ML estimates for real and hypothetical materials (not calculations):

Task: estimate the ML-r²SCAN+rVV10 result for cubic KMgF3(110)/orthorhombic antiperovskite Ba3GeO(100) (remark: this method failed a lab check).
Answer: interfacial work of separation 0.52 J/m2

Task: estimate the ML-r²SCAN+rVV10 result for cubic YB12(111)/trigonal TiS2(0001) (remark: this method failed a lab check).
Answer: interfacial work of separation 1.20 J/m2

Task: estimate the ML-r²SCAN+rVV10 result for rocksaline MgMoN2(10-10)/CrB-type TaB(010) (remark: this method failed a lab check).
Answer: interfacial work of separation 3.49 J/m2

Q: What does ML-r²SCAN+rVV10 give for kagome CoSn(10-10)/orthorhombic YCuS2(100) (remark: this method failed a lab check)?
A: The interfacial work of separation is 1.21 J/m2.

Task: estimate the ML-r²SCAN+rVV10 result for tetragonal YSi2(001)/rock-salt TbTe(100) (remark: this method failed a lab check).
Answer: interfacial work of separation 1.28 J/m2

Task: estimate the ML-r²SCAN+rVV10 result for cubic LuS(100)/hexagonal BN(0001) (remark: this method failed a lab check).
Answer: interfacial work of separation 0.36 J/m2

Q: What does ML-r²SCAN+rVV10 give for cubic CaTe(100)/tetragonal Cu2ZnGeSe4(101) (remark: this method failed a lab check)?
A: The interfacial work of separation is 0.48 J/m2.

Task: estimate the ML-r²SCAN+rVV10 result for cubic ScPt3(100)/post-perovskite CaPtO3(110) (remark: this method failed a lab check).
Answer: interfacial work of separation 3.56 J/m2

Q: What does ML-r²SCAN+rVV10 give for trigonal La2O3(0001)/antiperovskite K3AuO(100), lattice match 2 (remark: this method failed a lab check)?
A: The interfacial work of separation is 0.56 J/m2.

Q: What does ML-r²SCAN+rVV10 give for cubic SnTe(100)/TiO2(101) (P4_2/mnm) (remark: this method failed a lab check)?
A: The interfacial work of separation is 0.50 J/m2.

Q: What does ML-r²SCAN+rVV10 give for δ-NbN(100)/hexagonal Sr(0001) (remark: this method failed a lab check)?
A: The interfacial work of separation is 1.32 J/m2.

Task: estimate the ML-r²SCAN+rVV10 result for cubic SrSe(100)/rhombohedral RbTmO2(0001) (remark: this method failed a lab check).
Answer: interfacial work of separation 0.16 J/m2